Ba2Mg2MnF10 (space group C2/m) was studied in ML-r2SCAN+U shifted to the HSE06 gap, where its refractive index at 589 nm (along c) equals 1.49.

Within ML-r2SCAN+rVV10 shifted to the HSE06 gap, Cs2FeSe2 (space group Ibam) is found to have a refractive index at 589 nm (along c) of 2.37.

Li2Ba2UO6 (space group R-3m) was studied in ML-r2SCAN shifted to the HSE06 gap, where its refractive index at 589 nm (along c) equals 1.92.

magnesium germanium nitride (space group Pnma) was studied in ML-r2SCAN shifted to the HSE06 gap, where its refractive index at 589 nm (along c) equals 2.14.

Cd2SiO5 (space group Imm2) was studied in ML-r2SCAN+U shifted to the HSE06 gap, where its refractive index at 589 nm (along c) equals 1.74.

calcium sulphate (space group I41md) was studied in ML-r2SCAN+U shifted to the HSE06 gap, where its refractive index at 589 nm (along c) equals 1.63.

K2Y2Zr3O10 (space group I4/mmm) was studied in ML-r2SCAN shifted to the HSE06 gap, where its refractive index at 589 nm (along c) equals 1.91.

Within ML-r2SCAN+U shifted to the HSE06 gap, ferric arsenate (space group R-3) is found to have a refractive index at 589 nm (along c) of 1.89.